Estimated by a model fitted to DFT

- ThTe(111) [Pm-3m] on a NdMg2(111) [Fd-3m] substrate: estimated r²SCAN+rVV10 work of separation 1.86 J m⁻²
- Pt2Si3(0001) [P6_3/mmc] on a TlF3(101) [Pnma] substrate: estimated r²SCAN+rVV10 (remark: this method failed a lab check: work of separation) work of separation 4.29 J m⁻²